Ag(111)/As₂Se₃(010) stack; ML-r²SCAN+rVV10 (remark: this method failed a lab check); work per unit area to separate the interface into two free surfaces: 0.7 J/m^2
AlGaAs₂(100) [zincblende (110)]/CaSO₄(001) stack; ML-r²SCAN+rVV10 (remark: this method failed a lab check); work per unit area to separate the interface into two free surfaces: 0.4 J/m^2
Ta₂Ni(211)/SrNb₂O₆(010) stack; ML-r²SCAN+rVV10 (remark: this method failed a lab check); work per unit area to separate the interface into two free surfaces: 2.4 J/m^2
FeP₂(101)/PdGa(100) stack; ML-r²SCAN+rVV10 (remark: this method failed a lab check); work per unit area to separate the interface into two free surfaces: 2.5 J/m^2
ErMg(110)/Nb₅Si₃(101) stack; ML-r²SCAN+rVV10 (remark: this method failed a lab check); work per unit area to separate the interface into two free surfaces: 3.0 J/m^2
ZnAl₂S₄(110)/TiO₂(110) (P4₂/mnm) stack; ML-r²SCAN+rVV10 (remark: this method failed a lab check); work per unit area to separate the interface into two free surfaces: 0.6 J/m^2
Ti₃AlN(110)/Rb₂PtCl₆(110) stack; ML-r²SCAN+rVV10 (remark: this method failed a lab check); work per unit area to separate the interface into two free surfaces: 2.7 J/m^2
monoclinic HfO₂(101̄)/SrHCl(001) stack; ML-r²SCAN+rVV10 (remark: this method failed a lab check); work per unit area to separate the interface into two free surfaces: 0.6 J/m^2
F-43m ZnTe(110) on C2/c Ta2O5(111); ML-r²SCAN+rVV10 (remark: this method failed a lab check); work per unit area to separate the interface into two free surfaces: 0.4 J/m^2
NdSe(100)/BaMg₂P₂(0001) stack, coincidence cell 3; ML-r²SCAN+rVV10 (remark: this method failed a lab check); work per unit area to separate the interface into two free surfaces: 0.9 J/m^2
Mg₃Sb₂(0001)/BaZrO₃(100) stack; ML-r²SCAN+rVV10 (remark: this method failed a lab check); work per unit area to separate the interface into two free surfaces: 1.4 J/m^2
MgS(100)/CsPbF₃(100) stack, coincidence cell 3; ML-r²SCAN+rVV10 (remark: this method failed a lab check); work per unit area to separate the interface into two free surfaces: 0.6 J/m^2
Sb₂Se₃(101)/HgCdTe₂(100) [zincblende (110)] stack; ML-r²SCAN+rVV10 (remark: this method failed a lab check); work per unit area to separate the interface into two free surfaces: 0.2 J/m^2
Ir₂P(110)/rhombohedral BaTiO₃(112̄0) stack; ML-r²SCAN+rVV10 (remark: this method failed a lab check); work per unit area to separate the interface into two free surfaces: 1.3 J/m^2
Cu(100)/TiO₂(101) (P4₂/mnm) stack, coincidence cell 4; ML-r²SCAN+rVV10 (remark: this method failed a lab check); work per unit area to separate the interface into two free surfaces: 1.2 J/m^2
NbBO₄(110)/Na₂PtO₂(010) stack, coincidence cell 2; ML-r²SCAN+rVV10 (remark: this method failed a lab check); work per unit area to separate the interface into two free surfaces: 1.0 J/m^2